Surrogate-model predictions

1. Si-I, Ag–Pd defect pair (Ag_Si–Pd_Si): ML-HSE06 hybrid DFT E_bind for Fermi energy at mid-gap (energy released on pairing) 1.58 eV
2. cuprite Cu2O, F–Na defect pair (F_O–Na_Cu): ML-estimated HSE06 hybrid DFT E_bind for Fermi energy at mid-gap (energy released on pairing) 0.47 eV
3. 3C-SiC (F-43m), Ca on C's site next to Ge on Si's site: ML-HSE06 hybrid DFT E_bind for Ca_C^1+ + Ge_Si^0 ⇌ (Ca_C-Ge_Si)^1+ (energy released on pairing) 0.38 eV
4. monoclinic HfO2 (P21/c), Se on O's site next to a vacancy of O: ML-predicted HSE06 hybrid DFT E_bind for Se_O^0 + Vac_O^2+ ⇌ (Se_O-Vac_O)^2+ (energy released on pairing) 1.34 eV